Approximate values from a learned model (not calculations).

formula & space group & method & incompressibility [GPa] \\
\hline
MgAl₂Te₄ & I-4, tetragonal & ML-r2SCAN+rVV10 & 31.5 \\
Pt10Sn6B & P-6m2 & ML-DFT-r2SCAN & 163 \\
Ta₄C₃SCl & R3m, rhombohedral & ML-DFT-r2SCAN & 82 \\
MgAl12O19 & P63mc & ML-DFT-r2SCAN & 221 \\
CeCl₂F₄ & P2/m, monoclinic & ML-r2SCAN+rVV10 & 31.5 \\
Hf₃Ta₃Si₅ & P2₁/m, monoclinic & ML-DFT-r2SCAN & 186 \\
Ba₄Sr₃CaCu₄As₄P₄ & P2₁, monoclinic & ML-r2SCAN+rVV10 & 53 \\
KNaBrNO₆ & Pnma, orthorhombic & ML-r2SCAN+rVV10 & 25.9 \\
Zn₂PtAu₂ & Pm, monoclinic & ML-DFT-r2SCAN & 152 \\
CsLa₂TiCu₃S₇ & P2, monoclinic & ML-DFT-r2SCAN & 41.7 \\
Sr₃CuIrOs₃O₁₂ & Pm-3m, cubic & ML-DFT-r2SCAN & 209 \\
La₃BiTi₄O₁₄ & C2/c, monoclinic & ML-DFT-PBEsol & 163 \\
EuY3InAg3Ir3 & C2 & ML-DFT-r2SCAN & 100 \\
Sc₃BiTe₂ & Immm, orthorhombic & ML-DFT-r2SCAN & 66 \\
SrY2S2F4 & I4/mmm & ML-DFT-r2SCAN & 102 \\
ZrSiSbSO & P4/nmm, tetragonal & ML-r2SCAN+rVV10 & 86 \\